Surrogate-model predictions

[estimated HSE06] bulk 2H-MoS2, Si_Mo-W_Mo complex (remark: shallow levels aren't counted): -1/-2 charge-state transition energy above the VBM = 0.85 eV